Ba2LaFeO5 (P21/c) by ML-r2SCAN+U => vibrational Helmholtz energy A$_{vib}$ at 1000 K -329 meV/atom
CaSr$_{2}$S$_{3}$ (No. 164) by ML-r²SCAN => vibrational Helmholtz energy A$_{vib}$ at 1000 K -375 meV/atom
TiAg$_{2}$GeO$_{5}$ (No. 129) by ML-r²SCAN => vibrational Helmholtz energy A$_{vib}$ at 1000 K -296 meV/atom
Ti$_{5}$Sr$_{4}$Ba$_{6}$O$_{20}$ (No. 118) by ML-r²SCAN => vibrational Helmholtz energy A$_{vib}$ at 1000 K -281 meV/atom
TaMg$_{2}$Sr$_{3}$N$_{5}$ (No. 155) by ML-r²SCAN => vibrational Helmholtz energy A$_{vib}$ at 1000 K -260 meV/atom
EuAu2As2 (I4/mmm) by ML-r²SCAN => vibrational Helmholtz energy A$_{vib}$ at 1000 K -566 meV/atom
GaAgSiS$_{4}$ (No. 82) by ML-r²SCAN => vibrational Helmholtz energy A$_{vib}$ at 1000 K -337 meV/atom
ZnCaS$_{2}$ (No. 62) by ML-r²SCAN => vibrational Helmholtz energy A$_{vib}$ at 1000 K -369 meV/atom
ZrNb7N8 (Fm-3m) by ML-r²SCAN => vibrational Helmholtz energy A$_{vib}$ at 1000 K -234 meV/atom
Na4Zr2Ge3O12 (R-3c) by ML-r²SCAN => vibrational Helmholtz energy A$_{vib}$ at 1000 K -256 meV/atom
Ga$_{4}$InCr$_{3}$ (No. 47) by ML-r²SCAN => vibrational Helmholtz energy A$_{vib}$ at 1000 K -406 meV/atom
WCdSe$_{4}$ (No. 187) by ML-r2SCAN+rVV10 => vibrational Helmholtz energy A$_{vib}$ at 1000 K -432 meV/atom
MgGd$_{2}$BaO$_{5}$ (No. 71) by ML-r2SCAN+U => vibrational Helmholtz energy A$_{vib}$ at 1000 K -285 meV/atom
CaLi$_{6}$S$_{4}$ (No. 186) by ML-r2SCAN+rVV10 => vibrational Helmholtz energy A$_{vib}$ at 1000 K -262 meV/atom
Ti2ClN (R-3m) by ML-r²SCAN => vibrational Helmholtz energy A$_{vib}$ at 1000 K -243 meV/atom
ScFeF$_{6}$ (No. 148) by ML-r2SCAN+U => vibrational Helmholtz energy A$_{vib}$ at 1000 K -269 meV/atom